Estimated by a model fitted to DFT

We ran estimated r2SCAN+rVV10 on cubic ScPd3(110) on rhombohedral GaF3(10-14) (remark: this method failed a lab check: work of separation) and found that its interfacial work of separation is 1.6 J m⁻².
We ran estimated r2SCAN+rVV10 on cubic DyH2(111) on tetragonal La2O2Te(101) (remark: this method failed a lab check: work of separation) and found that its interfacial work of separation is 0.7 J m⁻².
When rhombohedral Ni3Se2(10-11) on tetragonal Sr4As2O(001) is calculated with estimated r2SCAN+rVV10 (remark: this method failed a lab check: work of separation), the interfacial work of separation is 0.8 J m⁻².
We ran estimated r2SCAN+rVV10 on I-43m Li3NbO4(100) on Pnma SrZrO3(010) and found that its interfacial work of separation is 1.8 J m⁻².
We ran estimated r2SCAN+rVV10 on R-3 Mo3Te4(10-11) on Fm-3m Ir(100) and found that its interfacial work of separation is 2.2 J m⁻².
When orthorhombic PbO(100) on rhombohedral MgPdF6(01-12) is calculated with estimated r2SCAN+rVV10, the interfacial work of separation is 0.6 J m⁻².
We ran estimated r2SCAN+rVV10 on cubic HoRh(111) on orthorhombic PbO(100) (remark: this method failed a lab check: work of separation) and found that its interfacial work of separation is 1.2 J m⁻².
When cubic Ta(110) on monoclinic TaAs2(20-1) is calculated with estimated r2SCAN+rVV10, the interfacial work of separation is 4.6 J m⁻².
When cubic HfO2(110) on orthorhombic ZrO2(110) is calculated with estimated r2SCAN+rVV10, the interfacial work of separation is 3.8 J m⁻².
We ran estimated r2SCAN+rVV10 on cubic Nb3Te(110) on cubic Ir3Ge7(110) and found that its interfacial work of separation is 4.3 J m⁻².
When cubic ScNi2(111) on orthorhombic TlAgTe(001) is calculated with estimated r2SCAN+rVV10 (remark: this method failed a lab check: work of separation), the interfacial work of separation is 2.3 J m⁻².
We ran estimated r2SCAN+rVV10 on tetragonal BiOI(001) on tetragonal BaS3(100) and found that its interfacial work of separation is 0.3 J m⁻².
We ran estimated r2SCAN+rVV10 on hexagonal Mg(10-10) on cubic AgI(111)A (remark: this method failed a lab check: work of separation) and found that its interfacial work of separation is 0.8 J m⁻².
We ran estimated r2SCAN+rVV10 on cubic ThN(110) on rhombohedral GeTe(11-20) (remark: this method failed a lab check: work of separation) and found that its interfacial work of separation is 1.5 J m⁻².
We ran estimated r2SCAN+rVV10 on TiAl(101)/AlN(10−10) (remark: this method failed its lab check) and found that its interfacial work of separation is 3 J m⁻².
We ran estimated r2SCAN+rVV10 on orthorhombic WTe2(001) on cubic HfRu(110) and found that its interfacial work of separation is 1.6 J m⁻².
We ran estimated r2SCAN+rVV10 on tetragonal TiGa3(101) on trigonal SrMg2N2(0001) (remark: this method failed a lab check: work of separation) and found that its interfacial work of separation is 1.2 J m⁻².
When cubic HfC(100) on orthorhombic ZnAs(010) is calculated with estimated r2SCAN+rVV10 (remark: this method failed a lab check: work of separation), the interfacial work of separation is 1.2 J m⁻².
We ran estimated r2SCAN+rVV10 on P-6m2 LiPd(0001) on P21/c As2Se3(010) (remark: this method failed a lab check: work of separation) and found that its interfacial work of separation is 1.8 J m⁻².
We ran estimated r2SCAN+rVV10 on cubic TiIr3(100) on hexagonal Ru(10-10) and found that its interfacial work of separation is 5.9 J m⁻².
We ran estimated r2SCAN+rVV10 on cubic Mo(110) on orthorhombic HfSi2(001) and found that its interfacial work of separation is 4.1 J m⁻².
We ran estimated r2SCAN+rVV10 on cubic TaIr3(100) on orthorhombic InGaN2(010) [wurtzite (10-10)] (remark: this method failed a lab check: work of separation) and found that its interfacial work of separation is 3.3 J m⁻².
When cubic YZn(111) on hexagonal SrCuAs(0001) is calculated with estimated r2SCAN+rVV10 (remark: this method failed a lab check: work of separation), the interfacial work of separation is 1.8 J m⁻².
When monoclinic Bi2In4S9(100) on cubic ZnSe(100) is calculated with estimated r2SCAN+rVV10, the interfacial work of separation is 0.4 J m⁻².
We ran estimated r2SCAN+rVV10 on P-62m TaN(11-20) on I4/mcm Zr2Si(001) and found that its interfacial work of separation is 4.5 J m⁻².
We ran estimated r2SCAN+rVV10 on tetragonal Hf2Ge(101) on hexagonal Ti2InN(0001) and found that its interfacial work of separation is 3.7 J m⁻².
We ran estimated r2SCAN+rVV10 on tetragonal Hf2Si(211) on tetragonal VNi3(101) and found that its interfacial work of separation is 4.9 J m⁻².
We ran estimated r2SCAN+rVV10 on cubic LaMg(111) on cubic TbZn(111) and found that its interfacial work of separation is 2.1 J m⁻².
We ran estimated r2SCAN+rVV10 on monoclinic Co2Al9(101) on trigonal PtS2(0001) (remark: this method failed a lab check: work of separation) and found that its interfacial work of separation is 1.5 J m⁻².
When Pd(001)/Ta-terminated Ta2AlC(0001) is calculated with estimated r2SCAN+rVV10 (remark: this method has passed no lab check, and failed one on pairs that react), the interfacial work of separation is 5.7 J m⁻².
When rhombohedral RbLaS2(10-14) on orthorhombic CuSbS2(001) is calculated with estimated r2SCAN+rVV10, the interfacial work of separation is 0.5 J m⁻².
We ran estimated r2SCAN+rVV10 on hexagonal Ta2AlC(0001) on cubic BN(111)A (remark: this method failed a lab check: work of separation) and found that its interfacial work of separation is 4.5 J m⁻².